ML-r2SCAN+rVV10 with HSE06 band edges gives a film of HfRu(100) (Pm3̄m) on Lu₂O₃(100) (Ia3̄) (remark: this method failed a lab check) a Schottky barrier Φ_n of 1.47 eV.
ML-r2SCAN+rVV10 with HSE06 band edges predicts that a film of In(101) (I4/mmm) on TiPtGe(100) (F4̄3m) (remark: this method failed a lab check) has a Schottky barrier Φ_n of 0.90 eV.
ML-r2SCAN+rVV10 with HSE06 band edges predicts that a film of YSe(100) (Fm3̄m) on ZnTe(110) (F4̄3m) (remark: this method failed a lab check) has a Schottky barrier Φ_n of 0.88 eV.
ML-r2SCAN+rVV10 with HSE06 band edges predicts that a film of YB₆(111) (Pm3̄m) on ZrO₂(111̄) (P2₁/c) (remark: this method failed a lab check) has a Schottky barrier Φ_n of 1.13 eV.
ML-r2SCAN+rVV10 with HSE06 band edges gives a film of B₁₃C₂(011̄5) (R3̄m) on Bi₂S₃(100) (Pnma) (remark: this method failed a lab check) a Schottky barrier Φ_n of 0.06 eV.
ML-r2SCAN+rVV10 with HSE06 band edges predicts that a film of CrSb(101̄0) (P6₃/mmc) on YF₃(010) (Pnma) (remark: this method failed a lab check) has a Schottky barrier Φ_n of 4.15 eV.
ML-r2SCAN+rVV10 with HSE06 band edges gives P63/mmc TaS2(0001) on P21/m Bi2In4S9(001) (remark: this method failed a lab check) a Schottky barrier Φ_n of 1.81 eV.
ML-r2SCAN+rVV10 with HSE06 band edges gives a film of ZrN(100) (Fm3̄m) on Zr₂N₂S(101̄0) (P6₃/mmc), lattice match 2 (remark: this method failed a lab check) a Schottky barrier Φ_n of 0.06 eV.